In0.6875Ga0.3125As/Hg0.3125Zn0.6875Se interface on GaSb(001) by ML-HSE06 + spin-orbit coupling (remark: this method failed a lab check) -> valence-band offset (In0.6875Ga0.3125As minus Hg0.3125Zn0.6875Se) 0.4 eV